Properties predicted by machine learning for possibly hypothetical materials (not first-principles results).

Calculations on Co3 Mg2 Sn1 [R$\bar{3}$m] with ML-r2SCAN yield a formation energy of 0.00 eV per atom. Calculations on Ce2 N1 O2 Y6 [C2/m] with ML-HSE06 yield a predicted band gap of 0.00 eV. Calculations on a magnesium-on-gallium substitution (Mg$_{\mathrm{Ga}}$) in ordered Ga$_{0.5}$Al$_{0.5}$Sb [P$\bar{4}$m2] with ML-DD-RSH-CAM (remark: further charges may be stable) yield a transition level above valence band (0/-1) of 0.00 eV. Calculations on amorphous Te89Zn11 oxide with ML-r2SCAN+rVV10 (remark: a learned potential made the glass) yield a Young's modulus of 45.5 GPa. Calculations on BaSrMgAs2 [Cmc21] with ML-r2SCAN+rVV10 yield a predicted band gap of 1.21 eV. Calculations on the GaAs$_{1-x}$P$_{x}$ (x = 0.1875)–AlAs$_{1-x}$Sb$_{x}$ (x = 0.0625) heterointerface on GaP(001) with ML-HSE06 with spin–orbit coupling (remark: this method failed a lab check) yield an electron barrier from the first layer into the second of -0.56 eV. Calculations on Ca2Rh2Ag [Immm] with ML-r2SCAN yield a predicted band gap of 0.00 eV. Calculations on Ac1 Br2 H1 O1 [P4/nmm] with ML-r2SCAN yield a formation energy of -2.27 eV per atom. Calculations on C2 In1 P1 Sc4 [P$\bar{6}$m2] with ML-r2SCAN yield a plasma frequency of 3.94 eV. With ML-r2SCAN, we obtain for an isolated Mn solute atom in A15 tungsten a heat of solution from its element of 0.48 eV. With ML-HSE06, we obtain for a (0 1 0)-oriented surface of aluminum tantalate (AlTaO$_{4}$) [Cmmm] (from the bulk band edges) an ionization energy of 8.14 eV. Calculations on amorphous As39Si26Te35 with ML-r2SCAN+rVV10 (remark: a learned potential made the glass) yield a formation energy of 0.06 eV/atom. Calculations on the Ag1 Fe1 Nb4 (1 1 2) surface [P4/mcc] with ML-r2SCAN yield a work function of 3.98 eV. Calculations on a sulfur-on-chlorine substitution (S$_{\mathrm{Cl}}$) in α-cuprous aluminum tetrachloride with ML-r2SCAN with HSE06 band edges (remark: further charges may be stable) yield a transition level above valence band (0/-1) of 2.09 eV. Calculations on amorphous tin-arsenic-antimony-tellurium (17 at.% Sn, 19 at.% As, 37 at.% Sb and 27 at.% Te) with ML-r2SCAN+rVV10 (remark: a learned potential made the glass) yield a density of 6.02 g/cm³. With ML-HSE06, we obtain for Cs6 Ni1 S8 Si2 [P$\bar{1}$] a predicted band gap of 3.11 eV. Calculations on ZrTaSeN [P4/mmm] with ML-r2SCAN yield a formation energy of -1.20 eV per atom. With ML-r2SCAN+rVV10, we obtain for a BeSe(110) (F$\bar{4}$3m)/ZnAl$_{2}$Te$_{4}$(001) (I$\bar{4}$) stack (remark: this method failed a lab check) a work of separation of 0.33 J/m². With ML-r2SCAN, we obtain for La2H4Te [R-3m] a predicted band gap of 2.23 eV. With ML-r2SCAN, we obtain for Bi2 Cd1 O9 Ta2 [P$\bar{1}$] a static dielectric constant of 59.8. Calculations on the Ca$_{3}$Ta–amorphous Al$_{2}$O$_{3}$ interface with ML-r2SCAN (remark: a learned potential made the glass) yield a unrelaxed work of separation of 2.85 J/m². With ML-r2SCAN, we obtain for Cu with Li in solid solution (650 K) a free energy of segregation to grain boundaries of -0.24 eV. With ML-r2SCAN+rVV10, we obtain for Cl2 F2 Pb1 Sr1 [P4/nmm] a shear modulus of 24.9 GPa. Calculations on the As1 Fe1 Mn2 Ni1 Rh1 (0 1 1) surface [Immm] with ML-PBEsol yield a work function of 4.40 eV.